Surrogate-model predictions for materials that may not exist (not simulated directly).

amorphous 77SiO2–23WO3 (mol%) by ML-r2SCAN+rVV10 (remark: a learned potential made the glass) → mass per unit volume 3.2 g/cm^3